Calculated results with some random noise added

| Crystal | Symmetry | Case | Method | Trap depth E<sub>c</sub> − E<sub>t</sub> (0/-1) [eV] |
|---|---|---|---|---|
| monoclinic hafnia | P2<sub>1</sub>/c | F–Y complex (F<sub>O</sub>–Y<sub>Hf</sub>) | approximate HSE06 | 0.53 |